## Ca3Zr3GaBi2N9 (space group Cc), 300 K
ML-r2SCAN results
Λ_median of heat-carrying phonons: 27 nm